Approximate values: calculated results with some random noise added.

What does approximate HSE06 + spin-orbit coupling give for the Ec(Hg0.1875Cd0.25Mg0.5625Se0.375Te0.625) - Ec(Hg0.3125Cd0.6875S0.125Te0.875) of Hg0.3125Cd0.6875S0.125Te0.875/Hg0.1875Cd0.25Mg0.5625Se0.375Te0.625 on CdTe(001)? about 0.73 eV.
For C in a void of the film (site 1, with no as neighbours) at a contact of amorphous Ti0.33Si0.67 on Si, sample 4, the approximate r²SCAN (VASP, relaxed, force limit: 0.01) shift in the Schottky barrier for electrons is -0.10 eV.
Q: What is the approximate HSE E_mig along [0 0 1] for interstitial Mo (Mo(i)) diffusion in β-gallium sesquioxide (No. 12, q=+4, unpaired electrons: 2) (remark: r2SCAN's barrier changed by +0.31 eV from the smaller supercell to the larger, so it may not be converged in the cell's size; In r2SCAN a form with the displaced host atom further from the guest, or the host further rearranged, lies up to 0.3 eV below the lowest compact form)? A: about 1.31 eV.
Method: approximate HSE; property: pairing energy (positive means attraction) for neutral defects; structure: the (B(C) + P(C)) complex in diamond (carbon); value: about 5.5 eV.
With the approximate HSE06 + spin-orbit coupling functional, the Ec(In0.125Al0.875N) - Ec(Al0.1875Ga0.8125N) for the Al0.1875Ga0.8125N–In0.125Al0.875N heterointerface, coherently strained to (0001)-oriented AlN works out to 0.4 eV.
